Estimates, from a fitted model

Fdd2 Ga2Sn0.5Si0.5GeS6 features an ML-estimated band gap of 2.44 eV.
K2V0.75Nb0.25CuSe4 features an ML-estimated band gap of 1.52 eV.
Al0.88Sb1.12Te0.15 features an ML-estimated band gap of 0.97 eV.
P21 KGdGeS4 features an ML-estimated band gap of 3.45 eV.
Ag5Hg2Te2Cl5 features an ML-estimated band gap of 2.05 eV.